formula	symmetry	functional	electronic permittivity
CdZn4S5	P63mc	ML-r²SCAN and r²SCAN+rVV10	5.4
Lu3Si6N11	P4bm, no. 100	ML-DFT-r2SCAN	4.8
Rb2CrSe2	Immm, no. 71	ML-r²SCAN and r²SCAN+rVV10	4.5
Ba3Pr6Y4Lu2O21	P21, no. 4	ML-DFT-r2SCAN	4.2